Surrogate-model predictions

rutile TiO2 in P42/mnm, Nb on Ti's site next to interstitial Cu; ML-HSE (remark: shallow levels aren't counted); E(+/0) - E_VBM 3.13 eV
4H-SiC, Fe–Be complex (Fe_i–Be_Si); ML-HSE (remark: shallow levels aren't counted); acceptor ionization energy (0/-) 1.65 eV
bixbyite In2O3 in Ia-3, F–vacancy complex (F_i–v_O); ML-HSE (remark: shallow levels aren't counted); E(2+/+) - E_VBM 0.15 eV
sinoite (Si2N2O), Ti–Ca complex (TiSi–CaSi); ML-HSE (remark: shallow levels aren't counted); E(2-/3-) - E_VBM 5.89 eV
ZB GaAs, Mn–Te complex (Mn_i–Te_As); surrogate HSE (remark: shallow levels aren't counted); E(2+/+) - E_VBM 0.55 eV
baddeleyite-type HfO2, Mn–N complex (Mn_i–N_O); estimated HSE (remark: shallow levels aren't counted); E(-/2-) - E_VBM 4.7 eV
α-Al2O3, Zn–Cu complex (ZnAl–CuAl); estimated HSE (remark: shallow levels aren't counted); acceptor ionization energy (0/-) 1.17 eV
C in Fd-3m, interstitial Ni next to interstitial vanadium (V, which isn't a vacancy); ML-HSE (remark: shallow levels aren't counted); E(+/0) - E_VBM 3.21 eV
alpha-quartz SiO2, Sr–Al complex (SrSi–AlSi); ML-HSE (remark: shallow levels aren't counted); E(+/0) - E_VBM 1.3 eV
HfZrO4 in Pc, Zn–C complex (ZnHf–CO), compositionally ordered alloy; surrogate HSE (remark: shallow levels aren't counted); E(2+/0) - E_VBM 3.5 eV
rutile SnO2 in P42/mnm, Ni–F complex (Ni_i–F_O); ML-HSE (remark: shallow levels aren't counted); E(2+/+) - E_VBM 2 eV
c-BN, vacancy on the nitrogen sublattice adjacent to zinc incorporated on the boron sublattice; ML-predicted HSE (remark: shallow levels aren't counted); E(+/0) - E_VBM 1.33 eV
wurtzite GaN in P63mc, Lu on Ga's site next to a vacancy of Ga; ML-predicted HSE (remark: shallow levels aren't counted); E(2-/3-) - E_VBM 2.21 eV
baddeleyite (ZrO2), interstitial vanadium complexed with a Li substitutional on Zr; estimated HSE (remark: shallow levels aren't counted); E(3+/2+) - E_VBM 0.23 eV